Calculated results with some random noise added

* zinc-blende GaAs, Ga replacing an As atom paired with an In_Ga substitution: approximate HSE06 +1/0 thermodynamic level (from VBM) 0.44 eV
* α-Al2O3 (R-3c), F on the O sublattice directly beside a single C atom replacing O: approximate HSE06 (remark: C_O–F_O(-1) has rearranged away from the named sites) transition level above valence band (0/-1) 4.23 eV